Estimates from a network trained on simulations for real and hypothetical materials.

When the CoSi2 (111)–1L α-In2Se3 (octahedral In down) interface is calculated with ML-r²SCAN+rVV10 with HSE06 band edges (remark: this method failed a lab check), the electron barrier is -0.4 eV.

We ran ML-r²SCAN+rVV10 with HSE06 band edges on the Ir (111)–1L PtS2 interface (remark: this method failed a lab check) and found that its electron barrier is 1.3 eV.